Estimates for ideal, clean interfaces

We ran ML-r2SCAN+rVV10 on the SnO2(100) (rutile type)/CuAu(101) interface (remark: this method failed a lab check: a work of adhesion's change between two substrates) and found that its work of separation (WoS) is 0.89 J/m2.
We ran ML-r2SCAN+rVV10 on the SnO(001) (litharge type)/CuZn(110) interface (remark: this method failed a lab check: a work of adhesion's change between two substrates) and found that its work of separation (WoS) is 0.81 J/m2.
When the rhombohedral LaAlO3(0001)/MgH2(101) interface is calculated with ML-r2SCAN+rVV10, the work of interfacial separation is 1.55 J/m2.
When Fm-3m LaH2(110) on Fm-3m KCl(100) is calculated with ML-r2SCAN+rVV10 (remark: this method failed a lab check: work of separation), the work of interfacial separation is 0.28 J/m2.
We ran ML-r2SCAN+rVV10 on Pm-3m NbIr3(111) on Pm-3m ZrIr3(100) and found that its work of interfacial separation is 5.44 J/m2.
We ran ML-r2SCAN+rVV10 on the Au(110)/HoTe(100) interface and found that its work of interfacial separation is 1.95 J/m2.
We ran ML-r2SCAN+rVV10 on the Y2BiO2(001)/Pt2B(10-10) interface and found that its work of interfacial separation is 3.36 J/m2.
We ran ML-r2SCAN+rVV10 on the LaInO3(100)/InS(100) interface and found that its work of interfacial separation is 0.68 J/m2.
When the NbRu(110)/V3B4(001) interface is calculated with ML-r2SCAN+rVV10, the work of interfacial separation is 5.26 J/m2.
When the Sn-terminated Ti2SnC(0001) (211 MAX type)/Pt(111) interface is calculated with ML-r2SCAN+rVV10 (remark: this method has passed no lab check, and failed one on pairs that react), the work of separation (WoS) is 3.53 J/m2.
When the B-terminated MgB2(10−14) (aluminium diboride type)/Pd(001) interface is calculated with ML-r2SCAN+rVV10 (remark: this method has passed no lab check, and failed one on pairs that react), the work of separation (WoS) is 3.96 J/m2.
When the TiGe2(111)/fcc Co(100) interface is calculated with ML-r2SCAN+rVV10, the work of interfacial separation is 3.48 J/m2.
We ran ML-r2SCAN+rVV10 on Pm-3n Mo3Ge(100) on R-3m NaScO2(10-14) (remark: this method failed a lab check: work of separation) and found that its work of interfacial separation is 1.21 J/m2.
We ran ML-r2SCAN+rVV10 on the RuB2(001)/AgCl(100) interface (remark: this method failed a lab check: work of separation) and found that its work of interfacial separation is 1.68 J/m2.
When the B13C2(01-12)/Ni3Sn4(100) interface is calculated with ML-r2SCAN+rVV10, the work of interfacial separation is 3.63 J/m2.
We ran ML-r2SCAN+rVV10 on the TaNi2(001)/δ-NbN(100) interface and found that its work of interfacial separation is 3.51 J/m2.